Surrogate-model predictions

compound, method, work of separation (WoS) [J/m2]
Pnma PtSi(011) on Cmcm Pd3S(001), estimated r²SCAN+rVV10, 2.79